According to ML-r²SCAN+rVV10 with HSE06 band edges, a film of magnesium (0001) on alumina (11−20) (corundum type) has an electron barrier of 2.5 eV.
According to ML-PBEsol+SOC, Ca<sub>2</sub>InZn<sub>2</sub> in P-62m, #189 has a phonon-limited resistivity at 300 K of 30 μΩ cm.
At the ML-HSE06+SOC level, Si0.125Ge0.875/AlP on GaAs(001) (remark: this method failed a lab check) shows a hole barrier from the first layer into the second of 1.5 eV.
At the ML-r2SCAN level, Fr<sub>9</sub>I<sub>3</sub>MgNiO<sub>9</sub>Pr<sub>2</sub> in P2<sub>1</sub>, #4 (remark: without LO-TO splitting) shows a highest zone-center phonon of 645 cm⁻¹.
According to ML-r²SCAN with HSE06 band edges, the Rh<sub>Al</sub> defect in Al<sub>4</sub>CO<sub>4</sub> in Cmc2<sub>1</sub>, #36 (in the growth that favours it most) (remark: further charges may be stable) has a formation energy with Fermi level in mid gap of 6.1 eV.
According to ML-HSE06, the Ta<sub>Pt</sub> defect in Pt<sub>3</sub>S<sub>8</sub>Ta<sub>2</sub> in Pbam, #55 (remark: further charges may be stable) has a transition level above valence band (+1/0) of 1.2 eV.
At the ML-r2SCAN level, Bi<sub>3</sub>DyO<sub>13</sub>PbSi<sub>3</sub> in P-3, #147 shows an electron effective mass of 1.0 electron masses.
According to ML-r2SCAN, the Co_Ti + Ti_Co antisite pair in CoTi<sub>3</sub> in R3c, #161 (charge: 0) has an energy to exchange two nearby atoms of 0.8 eV.